Output of a DFT surrogate (not first-principles results)

We ran ML-DFT-r2SCAN on Cu10 Mg3 Rh6 Sn5 (Im-3m) and found that its Im ε_inter at ħω = 1.25 eV is 22.4.